Estimates, from a fitted model

# ML-estimated lattice thermal conductivity [W/m·K]; ML-estimated heat conductivity [W m⁻¹ K⁻¹]
K<sub>3</sub>GaP<sub>2</sub>: 1.05, 1.65
SnRh<sub>3</sub> (space group P6<sub>3</sub>/mmc, no. 194): 4.97, 19.9
CeTlSe<sub>2</sub>: 1.34, 1.03
Sr<sub>0.9024</sub>Eu<sub>0.0376</sub>Fe<sub>4</sub>Sb<sub>12.08</sub>: 1.68, 1.82
CsMnTe: 1.20, 1.43
CsSe2Y: 2.26, 1.79
Ta0.243La0.567CoSe: 3.15, 1.71
Ho<sub>2</sub>Ni<sub>12</sub>As<sub>7</sub>: 2.56, 4.35
In0.04As0.96PtSe: 3.84, 8.6
Nb<sub>0.95</sub>Ta<sub>0.05</sub>CoSn: 8.2, 8.8
Co<sub>0.62</sub>Ni<sub>0.38</sub>Sb<sub>3</sub>: 4.56, 5.4
La<sub>0.178</sub>Ce<sub>0.712</sub>Fe<sub>4</sub>Sb<sub>12.02</sub>: 1.44, 1.85
SiGaSe<sub>3</sub>: 3.15, 2.20
Mn0.94Cd0.06HgS2 (space group I-42d): 0.90, 1.05
Ca0.98Co0.8Sb12.08Os3.2: 1.57, 1.71
Rb<sub>2</sub>Cd<sub>5</sub>Sb<sub>4</sub>: 0.57, 0.86
PbAuFe<sub>2</sub>: 1.83, 11.1
Ti<sub>2</sub>Co<sub>1.1</sub>Ir<sub>2.9</sub>B<sub>3</sub>: 10.3, 7.5
Nb<sub>0.85</sub>Co<sub>0.92</sub>Pd<sub>0.08</sub>Sb: 3.42, 5.3
Al16Lu6Ni7: 5.2, 23.5
Mg<sub>3</sub>Os: 3.46, 17.3
Ba<sub>2</sub>GeP<sub>4</sub>S<sub>10</sub> (space group P4<sub>2</sub>/mbc, no. 135): 0.85, 1.00
CaBa2As2: 1.06, 1.14
BiPSe<sub>4</sub>: 0.80, 1.01